Approximate values from a learned model for known or invented materials (not first-principles results).

1. amorphous silicon magnesium oxide (Mg/(Si+Mg) = 0.32): ML-r²SCAN+rVV10 (remark: a learned potential made the glass) volumetric mass density 2.53 g cm⁻³
2. amorphous tungsten indium germanium oxide (In/(W+In+Ge) = 0.33, Ge/(W+In+Ge) = 0.27): ML-r²SCAN+rVV10 (remark: a learned potential made the glass) volumetric mass density 5.74 g cm⁻³
3. a-SiBON (24.2 at.% Si, 16.8 at.% B, 29.5 at.% O and 29.5 at.% N): ML-r²SCAN+rVV10 (remark: a learned potential made the glass) volumetric mass density 2.38 g cm⁻³
4. amorphous niobium aluminum oxide (Al/(Nb+Al) = 0.4): ML-r²SCAN+rVV10 (remark: a learned potential made the glass) volumetric mass density 4.04 g cm⁻³
5. a-Se-S-Sb (27 at.% S and 12 at.% Sb, balance Se): ML-r²SCAN+rVV10 (remark: a learned potential made the glass) volumetric mass density 3.97 g cm⁻³
6. amorphous aluminum titanium strontium oxide (Ti/(Al+Ti+Sr) = 0.28, Sr/(Al+Ti+Sr) = 0.18): ML-r²SCAN+rVV10 (remark: a learned potential made the glass) volumetric mass density 3.56 g cm⁻³
7. a-P-Ge (49 at.% Ge, balance P): ML-r²SCAN+rVV10 (remark: a learned potential made the glass) volumetric mass density 4.23 g cm⁻³
8. a-Te-Zn (28 at.% Zn, balance Te): ML-r²SCAN+rVV10 (remark: a learned potential made the glass) volumetric mass density 5.53 g cm⁻³
9. amorphous silicon phosphorus tellurium oxide (P/(Si+P+Te) = 0.15, Te/(Si+P+Te) = 0.1): ML-r²SCAN+rVV10 (remark: a learned potential made the glass) volumetric mass density 2.65 g cm⁻³
10. a-SiLaON (32.5 at.% Si, 5.3 at.% La, 40.4 at.% O and 21.8 at.% N): ML-r²SCAN+rVV10 (remark: a learned potential made the glass) volumetric mass density 3.28 g cm⁻³
11. amorphous Fe-C-Ge alloy (11 at.% C and 11 at.% Ge, balance Fe): ML-r²SCAN (remark: a learned potential made the glass) volumetric mass density 7.54 g cm⁻³
12. amorphous FeP alloy (atomic ratio Fe:P = 90:10): ML-r²SCAN (remark: a learned potential made the glass) volumetric mass density 7.37 g cm⁻³
13. amorphous zirconium bismuth titanium oxide (Bi/(Zr+Bi+Ti) = 0.38, Ti/(Zr+Bi+Ti) = 0.11): ML-r²SCAN+rVV10 (remark: a learned potential made the glass) volumetric mass density 6.65 g cm⁻³
14. amorphous lithium silicon oxide (Li₀.₈₅Si₀.₁₅O₀.₇₂₅): ML-r²SCAN+rVV10 (remark: a learned potential made the glass) volumetric mass density 2.42 g cm⁻³
15. amorphous phosphorus zinc indium tungsten oxide (Zn/(P+Zn+In+W) = 0.32, In/(P+Zn+In+W) = 0.23, W/(P+Zn+In+W) = 0.11): ML-r²SCAN+rVV10 (remark: a learned potential made the glass) volumetric mass density 4.92 g cm⁻³
16. amorphous Al87N7Si6 oxide: ML-r²SCAN+rVV10 (remark: a learned potential made the glass) volumetric mass density 3.21 g cm⁻³
17. amorphous Al88Sc12 oxynitride with 50% N: ML-r²SCAN+rVV10 (remark: a learned potential made the glass) volumetric mass density 3.16 g cm⁻³
18. amorphous tungsten silicon tantalum oxide (W₀.₇₉Si₀.₁₂Ta₀.₀₉O₂.₈₃₅): ML-r²SCAN+rVV10 (remark: a learned potential made the glass) volumetric mass density 5.17 g cm⁻³
19. a-Se-Te-In-Sn (18 at.% Te, 12 at.% In and 11 at.% Sn, balance Se): ML-r²SCAN+rVV10 (remark: a learned potential made the glass) volumetric mass density 5.22 g cm⁻³
20. amorphous silicon boron strontium oxide (Si₀.₈₂B₀.₁₃Sr₀.₀₅O₁.₈₈₅): ML-r²SCAN+rVV10 (remark: a learned potential made the glass) volumetric mass density 2.30 g cm⁻³
21. amorphous tin zirconium indium oxide (Zr/(Sn+Zr+In) = 0.25, In/(Sn+Zr+In) = 0.14): ML-r²SCAN+rVV10 (remark: a learned potential made the glass) volumetric mass density 6.31 g cm⁻³
22. a-Sb-Te-S-Si (30 at.% Te, 18 at.% S and 6 at.% Si, balance Sb): ML-r²SCAN+rVV10 (remark: a learned potential made the glass) volumetric mass density 5.19 g cm⁻³
23. amorphous Ti-Sb-Ge-P alloy (13 at.% Sb, 13 at.% Ge and 13 at.% P, balance Ti): ML-r²SCAN+rVV10 (remark: a learned potential made the glass) volumetric mass density 5.30 g cm⁻³
24. amorphous Se82Lu18 oxide: ML-r²SCAN+rVV10 (remark: a learned potential made the glass) volumetric mass density 4.76 g cm⁻³